Surrogate-model predictions

Calculations on the Se-Co pair (Se_{O}–Co_{i}) in beta-gallium(III) oxide (C2/m, monoclinic) with ML-HSE yield a binding energy E_b (positive if bound) for Fermi level at the host's own trapped hole's level of -1.91 eV.
With ML-HSE, we obtain for the C-Na pair (C_{i}–Na_{i}) in 4H-silicon carbide a binding energy E_b (positive if bound) for (C_{i}-Na_{i})^{2+} from C_{i}^{1+} + Na_{i}^{1+} of -0.07 eV.
Calculations on the Mn-O pair (Mn_{i}–O_{i}) in silicon with estimated HSE (remark: shallow levels aren't counted) yield a (1+/2+) level relative to the valence band maximum of 0.2 eV.
With ML-predicted HSE, we obtain for the As-N pair (AsHf–NO) in HZO (Pc, monoclinic) (an ordered alloy) (remark: shallow levels aren't counted) a (4+/6+) level relative to the valence band maximum of 0.95 eV.
Calculations on the Na-O pair (Na_{Si}–O_{i}) in beta-silicon nitride (P63/m, hexagonal) with ML-predicted HSE yield a binding energy E_b (positive if bound) for (Na_{Si}-O_{i})^{1+} from Na_{Si}^{1+} + O_{i}^{0} of 1.91 eV.
Calculations on Co migration by the vacancy mechanism in Ge (Fd-3m) (diamond-cubic, on Ge's site, paired with a vacancy of Ge, charge -1) with ML-HSE yield a migration barrier of 1.05 eV.
Calculations on Mo migration by the vacancy mechanism in In2O3 (Ia-3) (bixbyite, on In's site, paired with a vacancy of In, charge -3) with surrogate r²SCAN yield a migration barrier of 2.58 eV.
With ML-estimated HSE, we obtain for the S-Cu pair (S_{O}–Cu_{i}) in monoclinic zirconium dioxide (P21/c, monoclinic) a binding energy E_b (positive if bound) for (S_{O}-Cu_{i})^{2+} from S_{O}^{0} + Cu_{i}^{2+} of 0.46 eV.
Calculations on In_{i} migration in hafnia (Pca21, orthorhombic) (polar orthorhombic, charge state +3) with ML-estimated r²SCAN yield a migration barrier of 2.14 eV.
Calculations on the F-Mn pair (F_{i}–Mn_{i}) in indium phosphide with ML-estimated HSE yield a binding energy E_b (positive if bound) for (F_{i}-Mn_{i})^{0} from F_{i}^{1-} + Mn_{i}^{1+} of 0.72 eV.
With surrogate HSE, we obtain for Ge on Al's site next to interstitial Be in wurtzite AlN (P63mc) (remark: shallow levels aren't counted) a (1+/3+) level relative to the valence band maximum of 2.84 eV.
Calculations on the N-Na pair (NO–NaSi) in quartz (silica) (P3221, trigonal) with surrogate HSE yield a binding energy E_b (positive if bound) for (N_{O}-Na_{Si})^{2-} from N_{O}^{0} + Na_{Si}^{2-} of 1.56 eV.
With ML-estimated HSE, we obtain for the In-C pair (In_{C}–C_{i}) in cubic diamond (carbon) (remark: shallow levels aren't counted) a (2-/1-) level relative to the valence band maximum of 4.39 eV.
With ML-HSE, we obtain for the In-Fe pair (In_{B}–Fe_{i}) in hexagonal boron nitride a binding energy E_b (positive if bound) for (In_{B}-Fe_{i})^{0} from In_{B}^{0} + Fe_{i}^{0} of 1.37 eV.
With estimated HSE, we obtain for the Fe-Li pair (FeCd–LiCd) in cadmium telluride (remark: shallow levels aren't counted) a (1-/0) level relative to the valence band maximum of 0.35 eV.
Calculations on As on N's site next to P on Ga's site in wurtzite GaN (P63mc) with ML-HSE (remark: shallow levels aren't counted) yield a (0/2+) level relative to the valence band maximum of 2.7 eV.
Calculations on the C-O pair (C_{La}–O_{i}) in hexagonal lanthana (P-3m1, trigonal) with ML-predicted HSE (remark: shallow levels aren't counted) yield a (7-/5-) level relative to the valence band maximum of 4.69 eV.
Calculations on Se_{i} migration in germania (P3121, trigonal) (α-quartz, charge state +2) with estimated r²SCAN yield a migration barrier of 0.99 eV.
With surrogate HSE, we obtain for Y on Al's site next to interstitial H in alpha-Al2O3 (R-3c) a binding energy E_b (positive if bound) for (Y_{Al}-H_{i})^{1+} from Y_{Al}^{0} + H_{i}^{1+} of 0.31 eV.
With ML-predicted r²SCAN, we obtain for In_{i} migration in LAO (R-3c, rhombohedral) (rhombohedral, charge state +1) a migration barrier of 1.18 eV.
With estimated HSE, we obtain for Al migration by the interstitial mechanism in HfSiO4 (I41/amd) (zircon-type, charge -1) a migration barrier of 0.91 eV.
With ML-estimated HSE, we obtain for the In-Si pair (InTi–SiO) in antiferrodistortive STO a binding energy E_b (positive if bound) for (In_{Ti}-Si_{O})^{1+} from In_{Ti}^{1-} + Si_{O}^{2+} of 0.25 eV.
Calculations on P_{i} migration in gallium arsenide (charge state +3) with estimated HSE yield a migration barrier of 1.34 eV.
With ML-predicted HSE, we obtain for Zr on Mo's site next to interstitial C in 2H-MoS2 (P63/mmc) a binding energy E_b (positive if bound) for n-type limit, E_F = E_c of 0.46 eV.